{"compound": "intermetallic La3NiCu", "space_group": "C2/m", "method": "ML-r²SCAN", "G [GPa]": 12}
{"compound": "amorphous Hf37La31Al25Zr7 oxynitride with 28% N", "method": "ML-r2SCAN with HSE06's shift", "remark": "a learned potential made the glass; this method failed a lab check", "estimated Tauc gap [eV]": 3.8}
{"compound": "Sn", "space_group": "I41/amd", "method": "ML-r²SCAN", "average linear thermal expansion coefficient at 300 K [ppm/K]": 21}
{"compound": "calcium indium ruthenium oxide Ca2InRuO6", "space_group": "C2/m", "method": "ML-r²SCAN", "estimated energy gap [eV]": 1.2}